Properties predicted by machine learning (not simulated directly):

TiC(100) (Fm-3m)/CaTe(100) (Fm-3m) by ML-r2SCAN+rVV10 (remark: this method failed a lab check) → separation work 0.56 J m⁻²
SrN$_2$O$_6$(100) (Pa-3)/Bi$_2$Ru$_2$O$_7$(100) (Fd-3m) by ML-r2SCAN+rVV10 (remark: this method failed a lab check) → separation work 0.47 J m⁻²
CoO(100) (Fm-3m)/CaGa$_4$O$_7$(100) (C2/c) by ML-r2SCAN+rVV10 (remark: this method failed a lab check) → separation work 1.81 J m⁻²
I4/mcm W5Si3(110) on P4/mbm Nb3Si2(110) by ML-r2SCAN+rVV10 (remark: this method failed a lab check) → separation work 4.85 J m⁻²
LiBr(100) (Fm-3m)/RbTmO$_2$(10-14) (R-3m), coincidence cell 2 by ML-r2SCAN+rVV10 (remark: this method failed a lab check) → separation work 0.50 J m⁻²
ScAlN$_2$(100) (Pmc2$_1$) [wurtzite (11-20)]/SrS(100) (Fm-3m) by ML-r2SCAN+rVV10 (remark: this method failed a lab check) → separation work 0.82 J m⁻²
Zn$_2$SnO$_4$(001) (Imma) [spinel (100)]/RuAl$_2$(111) (Fddd) by ML-r2SCAN+rVV10 (remark: this method failed a lab check) → separation work 2.73 J m⁻²
R3m Ga3PO7(11-20) on R-3m Bi2Te2S(0001) by ML-r2SCAN+rVV10 (remark: this method failed a lab check) → separation work 0.56 J m⁻²
Pm-3m LuPd(100) on P-6m2 NbN(10-10), fit 4 by ML-r2SCAN+rVV10 (remark: this method failed a lab check) → separation work 3.32 J m⁻²
Nb$_2$C(100) (Pnma)/InGaSb$_2$(001) (P-4m2) [zincblende (100)] by ML-r2SCAN+rVV10 (remark: this method failed a lab check) → separation work 2.67 J m⁻²
TiSi$_2$(010) (Fddd)/Al$_4$C$_3$(0001) (R-3m) by ML-r2SCAN+rVV10 (remark: this method failed a lab check) → separation work 1.10 J m⁻²
GeTe(110) (Fm-3m)/ZrO$_2$(001) (P4$_2$/nmc) by ML-r2SCAN+rVV10 (remark: this method failed a lab check) → separation work 0.40 J m⁻²
I-4 ZnGa2S4(100) on F-43m CuCl(110) by ML-r2SCAN+rVV10 (remark: this method failed a lab check) → separation work 0.39 J m⁻²
YB$_2$(10-11) (P6/mmm)/W(100) (Im-3m), coincidence cell 2 by ML-r2SCAN+rVV10 (remark: this method failed a lab check) → separation work 4.21 J m⁻²
CuAlO$_2$(11-20) (R-3m)/Te$_2$SO$_7$(010) (Pmn2$_1$) by ML-r2SCAN+rVV10 (remark: this method failed a lab check) → separation work 0.38 J m⁻²
monoclinic PrCuS2 (001)/cubic SnTe (111) by ML-r2SCAN+rVV10 (remark: this method failed a lab check) → separation work 0.55 J m⁻²
Rb$_2$O(111) (Fm-3m)/Sm$_2$O$_2$S(0001) (P-3m1), coincidence cell 2 by ML-r2SCAN+rVV10 (remark: this method failed a lab check) → separation work 0.23 J m⁻²
NdRhO$_3$(001) (Pnma)/NdAlO$_3$(11-20) (R-3c), coincidence cell 3 by ML-r2SCAN+rVV10 (remark: this method failed a lab check) → separation work 3.61 J m⁻²
ScNi$_2$(111) (Fd-3m)/Ga$_2$O$_3$(10-11) (R-3c), coincidence cell 3 by ML-r2SCAN+rVV10 (remark: this method failed a lab check) → separation work 3.59 J m⁻²
TiSe$_2$(0001) (P-3m1)/Bi$_2$Al$_4$O$_9$(100) (Pbam) by ML-r2SCAN+rVV10 (remark: this method failed a lab check) → separation work 0.19 J m⁻²
PtSb(10-11) (P6$_3$/mmc)/CdZnTe$_2$(100) (P-4m2) [zincblende (110)] by ML-r2SCAN+rVV10 (remark: this method failed a lab check) → separation work 0.97 J m⁻²
SrMg$_2$Bi$_2$(10-11) (P-3m1)/MgCN$_2$(01-12) (R-3m) by ML-r2SCAN+rVV10 (remark: this method failed a lab check) → separation work 0.49 J m⁻²
LaOCl(001) (P4/nmm)/CaCd$_2$As$_2$(0001) (P-3m1) by ML-r2SCAN+rVV10 (remark: this method failed a lab check) → separation work 0.38 J m⁻²
I4/mcm Ir3Si(001) on Pnma MgB4(100) by ML-r2SCAN+rVV10 (remark: this method failed a lab check) → separation work 3.22 J m⁻²
I-42m Cu2CdSnTe4(001) on Pm-3m YPd3(110), fit 3 by ML-r2SCAN+rVV10 (remark: this method failed a lab check) → separation work 2.10 J m⁻²
TiN(100) (Fm-3m)/InGaAs$_2$(100) (P-4m2) [zincblende (110)] by ML-r2SCAN+rVV10 (remark: this method failed a lab check) → separation work 0.81 J m⁻²
Fm-3m Pt(110) on P4/mcc MoS4(110) by ML-r2SCAN+rVV10 (remark: this method failed a lab check) → separation work 2.05 J m⁻²
Rb$_2$Se(110) (Fm-3m)/GdTaO$_4$(001) (P2/c) by ML-r2SCAN+rVV10 (remark: this method failed a lab check) → separation work 0.64 J m⁻²
ZnS(110) (F-43m)/Al$_2$O$_3$(01-12) (R-3c) by ML-r2SCAN+rVV10 (remark: this method failed a lab check) → separation work 0.65 J m⁻²
LiTl(110) (Pm-3m)/PtGe$_2$(101) (Pnnm), coincidence cell 2 by ML-r2SCAN+rVV10 (remark: this method failed a lab check) → separation work 1.64 J m⁻²
LaFeO$_3$(100) (Pnma)/V$_2$MoO$_8$(010) (Cmm2) by ML-r2SCAN+rVV10 (remark: this method failed a lab check) → separation work 2.20 J m⁻²
FeAl$_3$Si$_2$(110) (Pbcn)/BaMg$_2$Sb$_2$(0001) (P-3m1) by ML-r2SCAN+rVV10 (remark: this method failed a lab check) → separation work 1.22 J m⁻²